Properties predicted by machine learning for real and hypothetical materials (not simulated directly):

Ni₃RhSi₂ (Pmc2₁) | ML-r²SCAN | G-modulus: 76 GPa
monolayer α-In2Se3 (tetrahedral In down) on Sc(0001) | ML-r2SCAN+rVV10 | rigid work of separation: 6.23 J m⁻²
InₓGa₁₋ₓSb (x = 0.125)/Al₀.₄₃₇₅In₀.₅₆₂₅P₀.₅Sb₀.₅ (substrate: InP(001)) | ML-HSE06 + SOC (remark: this method failed a lab check) | conduction band offset of Al₀.₄₃₇₅In₀.₅₆₂₅P₀.₅Sb₀.₅ with respect to In₀.₁₂₅Ga₀.₈₇₅Sb: 0.11 eV
Ta₂Se–1L GaSe interface | ML-r2SCAN+rVV10 with HSE06 band edges (remark: this method failed a lab check) | barrier height ΦBn: 0.50 eV
Zr₃AlB₄ (Pmmm) | ML-r²SCAN | average linear thermal expansion coefficient at room temperature: 6.4 10⁻⁶/K
Co₃O₃(VO₄) (R3m) | ML-r2SCAN+U | predicted band gap: 1.73 eV
Sr₂Si₄In₃Ga (P4̄m2) | ML-r²SCAN | enthalpy of formation: -0.22 eV per atom
melt-quenched amorphous ZnO-In₂O₃-SnO₂ (molar ratio 63.1:19:17.9) | ML-r²SCAN (remark: a learned potential made the glass) | zero-frequency dielectric constant: 14.7
LaGaO₃/BaₓSr₁₋ₓHfO₃ (x = 0.5) (substrate: LaAl₀.₅Lu₀.₅O₃(001)) | an ML model of a dielectric-dependent hybrid + SOC (remark: this method failed a lab check) | conduction band offset of Ba₀.₅Sr₀.₅HfO₃ with respect to LaGaO₃: 0.06 eV
amorphous Ag40Si37Y23 oxide | ML-r²SCAN (remark: a learned potential made the glass) | E_form: -2.58 eV per atom
R-3m RbLaO2(0001) on R-3m CdCN2(01-12) | ML-r2SCAN+rVV10 (remark: this method failed a lab check) | work per unit area to separate the interface into two free surfaces: 0.22 J m⁻²
melt-quenched amorphous MgO–SiO₂–Y₂O₃ (51.5 mol% MgO, 45.4 mol% SiO₂, 3.1 mol% Y₂O₃) | ML-r2SCAN+rVV10 (remark: a learned potential made the glass) | Young modulus: 101 GPa
cadmium germanium diarsenide (I4̄2d) | ML-r2SCAN+rVV10 | static dielectric constant κ: 17.1
Mg₄Ge₇Bi₂N₆ (I4₁/amd) | ML-r2SCAN+rVV10 | predicted band gap: 0.00 eV
Sr₂InGaF₈ (P4̄2₁c) | ML-r²SCAN | enthalpy of formation: -3.35 eV per atom
BaGeTeO₆ (P312) | ML-HSE06 | electronic dielectric constant: 3.12
film of Mo(110) on PtIn₂(110) | ML-r2SCAN+rVV10 (remark: this method failed a lab check) | work per unit area to separate the interface into two free surfaces: 3.11 J m⁻²
Ba₂₈Ti₄Ga₇N₈ (P6̄2m) | ML-r²SCAN | room-temperature resistivity: 201 micro-ohm cm
melt-quenched amorphous SiO₂–La₂O₃–TiO₂ (88.3 mol% SiO₂, 6.4 mol% La₂O₃, 5.3 mol% TiO₂) | ML-HSE06 (remark: a learned potential made the glass) | predicted electronic band gap taking tail states into account: 5.28 eV
amorphous Si53La42Zr5 oxide | ML-r2SCAN+rVV10 (remark: a learned potential made the glass) | density: 4.44 g/cc
KMnPO4·H2O (Pmn21) | ML-r²SCAN | electronic dielectric constant: 2.64
CoRuAl2 (P4/mmm), (101) surface | ML-r²SCAN | E_vac − EF: 4.40 eV
CaAg₆Ge₂ (P4/mmm), (001) surface | ML-r2SCAN+rVV10 | E_vac − EF: 3.19 eV
Rb₂NaHg₂F₇ (I4/mmm) | ML-HSE06 | predicted band gap: 2.91 eV